Estimated by a model fitted to DFT

Task: estimate the surrogate r2SCAN+rVV10 result for magnesium sulfide (100) [Fm-3m]/scandium nitride (100) [Fm-3m].
Answer: ideal work of separation 0.51 J/m^2

Task: estimate the surrogate r2SCAN+rVV10 result for molybdenum mononitride (11-20) [P63mc]/platinum digermanide (010) [Pnnm].
Answer: ideal work of separation 2.42 J/m^2

Q: What does surrogate r2SCAN+rVV10 give for the interface between calcium(111) and B-terminated molybdenum diboride (0001) (rhombohedral molybdenum diboride type) (remark: this method has passed no lab check, and failed one on pairs that react)?
A: The ideal work of separation is 3.25 J/m^2.

Task: estimate the surrogate r2SCAN+rVV10 result for P-3m1 Ta2C(01-11) on Pm-3m Ti3AlN(110).
Answer: ideal work of separation 4.11 J/m^2

Q: What does surrogate r2SCAN+rVV10 give for Pm-3m TbMg(100) on Pnma GeSe(001) (remark: this method failed a lab check: work of separation)?
A: The ideal work of separation is 2.89 J/m^2.

Task: estimate the surrogate r2SCAN+rVV10 result for FeAl6(100) [Cmcm]/Hf3Ge2(110) [P4/mbm].
Answer: ideal work of separation 3.27 J/m^2

Task: estimate the surrogate r2SCAN+rVV10 result for I4/mmm Pa(110) on Pm-3m MgPd(110).
Answer: ideal work of separation 2.84 J/m^2

Task: estimate the surrogate r2SCAN+rVV10 result for Pm-3m LaSn3(111) on Pnnm PtGe2(010).
Answer: ideal work of separation 1.68 J/m^2

Q: What does surrogate r2SCAN+rVV10 give for LaMg3(110) [Fm-3m]/indium niobate (110) [P2/c] (remark: this method failed a lab check: work of separation)?
A: The ideal work of separation is 2.69 J/m^2.

Task: estimate the surrogate r2SCAN+rVV10 result for P63mc Ru7B3(10-10) on R-3m KLaO2(0001) (remark: this method failed a lab check: work of separation).
Answer: ideal work of separation 0.68 J/m^2

Q: What does surrogate r2SCAN+rVV10 give for niobium arsenide (001) [I41md]/gold(110) [Fm-3m]?
A: The ideal work of separation is 3.4 J/m^2.

Task: estimate the surrogate r2SCAN+rVV10 result for P-6m2 ZrTe(11-20) on Fm-3m BaSe(100) (remark: this method failed a lab check: work of separation).
Answer: ideal work of separation 0.51 J/m^2